Estimated by a model fitted to DFT

surrogate r2SCAN+rVV10 predicts that I4/m Zr5Te4(110) on Fm-3m MnSe(100) (remark: this method failed a lab check: work of separation) has a work of separation of 0.92 J/m².

surrogate r2SCAN+rVV10 predicts that NiAs(101̄1) (P6₃/mmc) grown on Fe(110) (Im3̄m) has a work of separation of 3.55 J/m².

surrogate r2SCAN+rVV10 predicts that Zn(0001) (P6₃/mmc) grown on DyH₂(110) (Fm3̄m) has a work of separation of 1.39 J/m².

surrogate r2SCAN+rVV10 gives I4/mcm W2B(001) on Fm-3m Pd(100) a work of separation of 5.89 J/m².

surrogate r2SCAN+rVV10 gives NiB(010) (Cmcm) grown on LiC(101) (Immm) (remark: this method failed a lab check: work of separation) a work of separation of 0.66 J/m².

surrogate r2SCAN+rVV10 predicts that Ir(111) on TaN(11−20) (ε-TaN structure) (remark: this method has passed no lab check, and failed one on pairs that react) has a work of separation of 2.5 J/m².

surrogate r2SCAN+rVV10 predicts that Cmmm BiTi8O7(010) on P4/mmm FePt(101) has a work of separation of 2.9 J/m².

surrogate r2SCAN+rVV10 gives Au(111) on Ca-ended CaTiO3(010) (orthorhombic perovskite structure) (remark: this method failed a lab check: a work of adhesion's change between two substrates) a work of separation of 0.89 J/m².

surrogate r2SCAN+rVV10 gives F-43m CdTe(111)B on Fm-3m K2Se(111) a work of separation of 0.56 J/m².

surrogate r2SCAN+rVV10 gives P63/mmc PtSb(10-10) on Cmcm TaB(010) a work of separation of 3.45 J/m².

surrogate r2SCAN+rVV10 predicts that NdS(100) (Fm3̄m) grown on Cr₂AlC(101̄0) (P6₃/mmc) has a work of separation of 1.3 J/m².

surrogate r2SCAN+rVV10 predicts that Fe₃O₄(110) (Fd3̄m) grown on TaGe₂(101̄0) (P6₂22) has a work of separation of 2.24 J/m².

surrogate r2SCAN+rVV10 gives TiRu(110) (Pm3̄m) grown on MoSi₂(101) (I4/mmm) a work of separation of 4.69 J/m².

surrogate r2SCAN+rVV10 predicts that Cu(111) (Fm3̄m) grown on YAg(100) (Pm3̄m) has a work of separation of 2.98 J/m².

surrogate r2SCAN+rVV10 gives R-3m PdCoO2(01-12) on P-6m2 LiPd(10-11) a work of separation of 2.35 J/m².

surrogate r2SCAN+rVV10 gives R-3m RbLuS2(0001) on C2/c ZrMo2O8(20-1) a work of separation of 0.52 J/m².

surrogate r2SCAN+rVV10 predicts that C(111) (Fd3̄m) grown on Ba₂PCl(101̄4) (R3̄m) has a work of separation of 1.58 J/m².

surrogate r2SCAN+rVV10 predicts that Ti₂AlC(0001) (P6₃/mmc) grown on PrMg₂(100) (Fd3̄m) has a work of separation of 2.7 J/m².

surrogate r2SCAN+rVV10 gives Zn(0001) (P6₃/mmc) grown on InSb(100) (F4̄3m) (remark: this method failed a lab check: work of separation) a work of separation of 0.78 J/m².

surrogate r2SCAN+rVV10 predicts that P4/mmm FePd(101) on Cmcm CaPtO3(001) (remark: this method failed a lab check: work of separation) has a work of separation of 1.74 J/m².

surrogate r2SCAN+rVV10 gives Cu(110) (Fm3̄m) grown on Gd₂BiO₂(101) (I4/mmm) a work of separation of 1.59 J/m².

surrogate r2SCAN+rVV10 gives BaHI(001) (P4/nmm) grown on MgWO₄(010) (P2/c) a work of separation of 0.36 J/m².

surrogate r2SCAN+rVV10 predicts that Ca(111) (Fm3̄m) grown on Ca₂Ge(011) (Pnma) (remark: this method failed a lab check: work of separation) has a work of separation of 0.99 J/m².

surrogate r2SCAN+rVV10 predicts that Cu₃Au(100) (Pm3̄m) grown on Gd₂BiO₂(103) (I4/mmm) has a work of separation of 1.71 J/m².